Machine-learning estimates, not calculations

monoclinic HfO2, N_i interstitial beside substitutional P on the Hf sublattice / ML-predicted HSE06 / reaction energy gain for P_Hf(+1) + N_i(+3) → P_Hf–N_i(+4) 1.4 eV
monoclinic ZrO2, magnesium atom occupying a zirconium site beside substitutional lithium on the zirconium sublattice / estimated HSE06 / association energy for Li_Zr(-1) + Mg_Zr(0) → Li_Zr–Mg_Zr(-1) 1.16 eV
In2O3 (Ia-3), Fe migration by the vacancy mechanism, bixbyite, on In's site, paired with a vacancy of In, charge +2 / ML-HSE06 / hopping barrier for long-range diffusion 2.87 eV
β-Ga2O3 (C2/m), Ga vacancy beside Y in place of one Ga atom / ML-estimated HSE06 / binding energy of the complex formed via Y_Ga(0) + v_Ga(-1) → Y_Ga–v_Ga(-1) 0.43 eV
CuAu-type InGaAs2, K substituting for Ga next to the Y-on-In substitution, an ordered alloy / ML-predicted HSE06 / charge-conserving binding energy for K_Ga(-2) + Y_In(0) → K_Ga–Y_In(-2) -0.11 eV
zinc-blende GaAs, extra, interstitial Cr atom paired with an extra, interstitial Li atom / ML-estimated HSE06 / binding energy of the +1 complex 0.26 eV
TiO2 (P42/mnm), Cl_O–V_O complex in the +1 charge state, rutile / estimated HSE06 / migration enthalpy 2.6 eV
α-quartz SiO2, one F atom in an interstitial position and the Fe_i defect side by side / ML-HSE06 (remark: shallow levels aren't counted) / +1/0 thermodynamic level (from VBM) 2.81 eV